ML-r2SCAN gives Hf$_{5}$TiIn$_{6}$ (space group Immm, no. 71) an estimated band gap of 0.00 eV.
ML-r2SCAN gives Ni$_{6}$RhPd$_{3}$ (space group P6$_{3}$/m, no. 176) an estimated band gap of 0.00 eV.
ML-r2SCAN gives HfOsIrAl (space group F$\bar{4}$3m, no. 216) an estimated band gap of 0.21 eV.
ML-r2SCAN predicts that Mg3Zn5Pt4O16 (space group Cm) has an estimated band gap of 1.60 eV.
ML-PBEsol predicts that Y$_{9}$HgNbW$_{5}$O$_{32}$ (space group P2, no. 3) has an estimated band gap of 2.18 eV.
ML-r2SCAN predicts that Sr5Ni2Ga (space group I4/mcm) has an estimated band gap of 0.00 eV.
ML-r2SCAN predicts that MgSc$_{2}$Ge$_{14}$Pd$_{22}$ (space group P$\bar{6}$2m, no. 189) has an estimated band gap of 0.00 eV.
ML-r²SCAN+rVV10 predicts that La$_{3}$NaGeTe$_{7}$ (space group P6$_{3}$, no. 173) has an estimated band gap of 0.96 eV.
ML-r²SCAN+rVV10 gives K5OIBr2 (space group Immm, #71) an estimated band gap of 1.48 eV.
ML-r2SCAN gives Ba$_{2}$Sr$_{7}$MgAl$_{2}$Au$_{6}$ (space group P4mm, no. 99) an estimated band gap of 0.00 eV.
ML-r2SCAN predicts that Cu13Mn (space group C2/m) has an estimated band gap of 0.00 eV.
ML-r2SCAN gives Hf$_{3}$PtC (space group Cm, no. 8) an estimated band gap of 0.00 eV.
ML-r²SCAN+rVV10 predicts that Sr$_{4}$Ca$_{8}$As$_{6}$Se$_{3}$ (space group I$\bar{4}$2d, no. 122) has an estimated band gap of 1.84 eV.
ML-r2SCAN gives RuMn$_{2}$In$_{8}$ (space group Immm, no. 71) an estimated band gap of 0.00 eV.
ML-r2SCAN gives Tb$_{2}$ZnO$_{4}$ (space group C2/m, no. 12) (remark: 4f levels left out) an estimated band gap of 3.41 eV.
ML-r²SCAN+rVV10 predicts that Ag$_{2}$BiInS$_{4}$ (space group Pmn2$_{1}$, no. 31) has an estimated band gap of 1.25 eV.